Estimates, from a fitted model

For each compound: ML-estimated thermionic work function [eV]; ML-estimated polycrystalline shear modulus [GPa]; ML-estimated bulk modulus [GPa]; ML-estimated total thermal conductivity [W m⁻¹ K⁻¹]; ML-estimated modulus of elasticity [GPa]
Ge$_{0.79}$S$_{0.21}$ is 4.80 24.5 40.5 3.8 61
BiGe (No. 62) is 4.35 19.9 44.6 9 52
molybdenum nickel arsenide MoNiAs is 4.47 79 192 6.2 210
sodium phosphide Na$_{3}$P$_{20}$ (No. 65) is 4.55 15.5 23.6 3.7 38
BaNa$_{2}$O$_{6}$Se$_{2}$ is 4.47 20.7 37.3 1.3 53
CdFSeSr (No. 129) is 4.25 28.6 56 1.7 73
Ag$_{9}$AsBi$_{2}$S$_{9}$ is 5.16 9.1 33.2 0.24 24
AgH$_{2}$C$_{2}$S$_{2}$N$_{2}$I is 4.94 6.2 12.7 1.0 16